Output of a DFT surrogate for materials that may not exist (not simulated directly).

| Formula | Space group | System | Method | E$_{vac}$ − E$_{VBM}$ [eV] |
|---|---|---|---|---|
| NaCuAl$_{2}$Te$_{4}$ | C2, No. 5 | (21-1) face | ML-r2SCAN+rVV10 | 5.07 |